Learned estimates of DFT results for known or invented materials (not calculations).

When a neutral selenium vacancy defect in BiSe (P3̄m1) (Se-rich regime) is calculated with ML-r²SCAN+rVV10, the formation energy is 1.92 eV.
When a neutral sulfur vacancy defect in CuAsS (Pnma) (S-rich regime) is calculated with ML-r2SCAN, the formation energy is 1.82 eV.
When a neutral silicon vacancy defect in MoSi₃ (I4/mmm) (Si-rich regime) is calculated with ML-r2SCAN, the formation energy is 1.85 eV.
We ran ML-r2SCAN on a neutral zirconium vacancy defect in TiZr₇Si₄Ge₁₂ (P6̄) (Zr-rich regime) and found that its formation energy is 3.51 eV.
We ran ML-r²SCAN+U on a neutral Se vacancy in K2Cu3(SeO3)4 (C2/m) (Se-rich) and found that its formation energy is 4.05 eV.
We ran ML-r²SCAN+U on a neutral aluminum vacancy defect in Mn₂Al₂SrO₇ (I4/mmm) (Al-rich regime) and found that its formation energy is 8.28 eV.
We ran ML-r2SCAN on a neutral nitrogen vacancy defect in ThCoN (P4₂/mmc) (N-rich regime) and found that its formation energy is 3.43 eV.
When a neutral O vacancy in CsNbWO6 (P4122) (O-rich) is calculated with ML-r2SCAN, the formation energy is 4.84 eV.